Machine-learning estimates, not calculations

formula, functional, remark, W_sep [J m⁻²]
MgPd(110) (Pm3̄m)/Na₃P(101̄0) (P6₃/mmc) junction, surrogate r2SCAN+rVV10, this method failed a lab check: work of separation, 0.8
NbB₂(101̄1) (P6/mmm)/TaAs₂(201̄) (C2/m) junction, surrogate r2SCAN+rVV10, -, 1.9
Pt₂Si(101) (I4/mmm)/La₂BiO₂(101) (I4/mmm) junction, surrogate r2SCAN+rVV10, -, 1.5
Ir(001) on NaF(110) (rock salt structure), surrogate r2SCAN+rVV10, this method failed a lab check: a work of adhesion's change between two substrates, 0.7
P4/mmm FeNi(001) on Pm-3m CuAu3(111), surrogate r2SCAN+rVV10, -, 3.5
HfMo₂(110) (Fd3̄m)/Cu₃NbS₄(100) (P4̄3m) junction, surrogate r2SCAN+rVV10, this method failed a lab check: work of separation, 2.8
ZnP₂(001) (P4₃2₁2)/MgSiN₂(010) (Pna2₁) junction, surrogate r2SCAN+rVV10, -, 1.1
CaGa₂As₂(101̄4) (R3̄m)/Si(100) (Fd3̄m) junction, surrogate r2SCAN+rVV10, -, 1.3
TiO₂(101) (I4₁/amd)/Sr₂GeSe₄(100) (Ama2) junction, surrogate r2SCAN+rVV10, -, 0.6
YAg(110) (Pm3̄m)/RbTbS₂(101̄4) (R3̄m) junction, surrogate r2SCAN+rVV10, this method failed a lab check: work of separation, 1.2
Co₂MnAl(111) (Fm3̄m)/Co₂MnGe(111) (Fm3̄m) junction, surrogate r2SCAN+rVV10, -, 6
Fd-3m ZrMo2(111) on R-3m TlBiTe2(0001), surrogate r2SCAN+rVV10, this method failed a lab check: work of separation, 1.7
P4132 Mo3Al2C(100) on I41md NbP(001), surrogate r2SCAN+rVV10, -, 4.5
Im-3m V(100) on R-3m PtCoO2(11-20), surrogate r2SCAN+rVV10, -, 4.6
Ta₃Al₂C(100) (P4₁32)/MgI₂(0001) (P3̄m1) junction, surrogate r2SCAN+rVV10, this method failed a lab check: work of separation, 0.4
YbIn(110) (Pm3̄m)/TlCl(100) (Pm3̄m) junction, surrogate r2SCAN+rVV10, this method failed a lab check: work of separation, 0.8